Al (001) on an AlF3 (10−10) substrate; ML-r2SCAN+rVV10 (remark: this method failed a lab check); interface separation energy: 0.19 J m⁻²
orthorhombic Y3AlSb4 in Amm2, orthorhombic; ML-HSE; estimated VBM–CBM gap: 0.00 eV
non-crystalline Ge15Si4Sb33Se48 (at.%); ML-r2SCAN+D3 (remark: a learned potential made the glass); formation energy: -0.12 eV/atom
cubic Sr2PdTiO6 in Fm-3m, cubic; ML-r²SCAN; rigidity modulus: 110 GPa
non-crystalline SnO2–Nb2O5 (88.9 mol% SnO2, 11.1 mol% Nb2O5); ML-r2SCAN with HSE06's shift (remark: a learned potential made the glass; this method failed a lab check); estimated Tauc band gap: 3.09 eV
non-crystalline (SiO2)0.702(MgO)0.251(Ta2O5)0.047; ML-HSE (remark: a learned potential made the glass); estimated E_gap (incl. tail states): 5.28 eV
monoclinic In2Te2BrCl in Cm, monoclinic; ML-r2SCAN+rVV10; effective mass of holes: 0.71 mₑ
orthorhombic NiIr2Ge6 in Immm, orthorhombic, (112) slab; ML-r²SCAN; workfunction: 4.69 eV
non-crystalline Si0.52Hf0.48O1.69N0.21; ML-r2SCAN+rVV10 (remark: a learned potential made the glass); modulus of elasticity: 107 GPa
Be (0001)/Ti3Al (0001); ML-r2SCAN+rVV10 (remark: this method failed a lab check); work of separation per unit area: 4.08 J m⁻²
monoclinic HfTiFe3Si4 in P2_1/m, monoclinic; ML-r²SCAN; rigidity modulus: 105 GPa
triclinic C8H5BrN2O6 in P-1, triclinic; ML-r2SCAN+rVV10; effective mass of electrons: 6.5 mₑ